Rough figures, taken from calculations and perturbed at random

Q: What does approximate HSE06 give for the v_O–Sr_Hf complex in monoclinic HfO2?
A: The (0/-) thermodynamic transition level above the valence band edge is 4.09 eV.